- Mo2VSe4Te2 in Pmmm: ML-r2SCAN+rVV10 spin polarisation of current -5 %